Estimated by a model fitted to DFT

4H-SiC (P63mc), nearest-neighbor pair of an O_C substitution and Cl substituting for C | ML-predicted HSE06 | energy lowering upon pairing, Cl_C(+3) + O_C(+2) → Cl_C–O_C(+5): -2.2 eV
beta-Ga2O3 (C2/m), Nb occupying one Ga site as a nearest neighbour of Be substituting for Ga | estimated HSE06 | pair binding energy for a Fermi level at the conduction band's bottom: 0.15 eV
quartz (SiO2) (P3221), Re on Si's site next to Zr on Si's site | estimated HSE06 | binding energy of the complex formed via Re_Si(+1) + Zr_Si(0) → Re_Si–Zr_Si(+1): 0.29 eV
α-SnO, C_O substitution paired with C substituting for Sn | estimated HSE06 | neutral binding energy: 1.39 eV